These calculated values have been blurred a little, so none is exact.

Entry for a defect pair of a Si substitutional on Ga and a N substitutional on O in beta-Ga2O3: approximate r2SCAN meta-GGA lowest calculated energy vs. the NN pair (charge 0, separation 3.57 Å) = about -0.11 eV.
Within approximate HSE06 hybrid DFT, the charge-state transition level (+3/+1) under the CBM for F on C's site in 4H-SiC (P63mc) comes to about 2.1 eV.
Turning to Hf on Zr's site next to Mg on Zr's site in monoclinic ZrO2 (P21/c), the approximate r2SCAN meta-GGA binding energy (Hf_{Zr}^{×} + Mg_{Zr}′′ ⇌ (Hf_{Zr}-Mg_{Zr})′′, positive if bound) amounts to -0.2 eV.
The approximate HSE06 hybrid DFT prediction for the charge-state transition level (+2/0) referenced to the VBM of a defect pair of a Si substitutional on In and a Se substitutional on P in InP (remark: at or just beyond a band edge in HSE06) is about 1.06 eV.
For a defect pair of a S substitutional on As and a N substitutional on As in GaAs (remark: the host may rearrange around N_As–S_As(-1)), approximate HSE06 hybrid DFT gives the charge-state transition level (+1/-1) under the CBM as about -0.4 eV.
The approximate HSE06 hybrid DFT prediction for the energy at the top of the highest solute-atom jump of Al-vacancy-assisted migration of Al-site Sc in AlAs (3- charge state) is about 0.8 eV.
What does approximate HSE06 hybrid DFT give for the energy barrier for three-dimensional migration of Al-vacancy-assisted migration of Al-site Y in Al2O3 (R-3c, corundum, 3- charge state)? about 2.25 eV.
The table lists the approximate r2SCAN meta-GGA activation barrier for 3D migration (upper bound) for Ti_{i} diffusion in YOF (R-3m, rhombohedral, 2+ charge state, unpaired electrons: 2) (remark: 1 of the search's elastic bands or relaxations gave no result, which could hide a lower path; r2SCAN's barrier changed by +0.44 eV from the smaller supercell to the larger, so it may not be converged in the cell's size; In r2SCAN the search met a form with two or more host atoms on other elements' sites, 3.8 eV under the path's top) as 4.3 eV.
Here the lowest calculated energy vs. the NN pair (charge -2, separation 3.61 Å) for a tin–oxygen divacancy in rutile SnO2 (remark: v_O–v_Sn can rearrange into a lower defect) is given by approximate r2SCAN meta-GGA as 1.9 eV.
When a defect pair of a Re substitutional on Mo and a C substitutional on S in 2H-MoS2 (remark: the donor level of Re_Mo is probably too deep) is treated with approximate HSE06 hybrid DFT, the binding energy (EF at the VBM, positive if bound) is 0.0 eV.
Evaluating the segregation energy from bulk Si0.5Ge0.5 for P_Ge or P_Si at the Si0.5Ge0.5/Si(111) interface (1.95×10¹⁴/cm²) (remark: the alloy is an ordered stand-in) with approximate r2SCAN meta-GGA gives -0.1 eV.
Note on a defect pair of a Fe substitutional on Ga and an Al substitutional on Ga in GaN: binding energy (EF at midgap, positive if bound) with approximate HSE06 hybrid DFT is about 0.00 eV.
With exchange and correlation described by approximate HSE06 hybrid DFT, the E_mig along [0 0 1] for La migration by the vacancy mechanism in GeO2 (P42/mnm, rutile, on Ge's site, paired with a vacancy of Ge, charge -5) is 2.27 eV.
For largely disordered Tl on amorphous HfSiO4 with 7 O/nm² between them (remark: a learned potential made the glass; doubtful), the hole barrier height at the approximate r²SCAN with HSE06 band edges level of theory is 3.52 eV.
In the case of silicon contacted by amorphous Hf0.50Si0.50 (sample 1) with B in place of Si at site 2 of plane 2 (4 neighboring Si atoms), the segregation energy ΔE_seg vs. bulk from approximate r²SCAN (VASP, relaxed, spin orbit: False) is -0.80 eV.
